Compound & Symmetry & Theory & Distance to the next conduction band of its spin [eV] \\
\hline
NiTiF6 & R-3 & ML-r²SCAN+U & 0.0 \\
Sr3CeCrS6 & R3m, no. 160 & ML-r²SCAN+rVV10 & 0.1 \\
cubic Cr3B7O13Br & - & ML-r²SCAN+U & 0.0 \\
BaCuO2(O2) & P-1, no. 2 & ML-r²SCAN+U & 0.2 \\
C10H6Br4CrF2N2 & P-1, no. 2 & ML-r²SCAN+rVV10 & 0.1 \\
Sc3MnP2O12 & P-1, no. 2 & ML-r2SCAN meta-GGA & 1.1 \\
NiGa2GeO6 & C2/c, no. 15 & ML-r²SCAN+U & 1.6 \\
Y3FeO7 & P21/c, no. 14 & ML-r2SCAN meta-GGA & 0.0 \\
Li2PbNpS4 & P2/m, no. 10 & ML-r²SCAN+rVV10 & 0.0 \\
Y7Cr8SbO32 & P21/c, no. 14 & ML-r²SCAN+U & 0.0 \\
Gd3La5O12 & P1 & ML-r2SCAN meta-GGA & 0.4 \\
Na3Ti6Cr2O16 & C2, no. 5 & ML-r²SCAN+U & 0.0 \\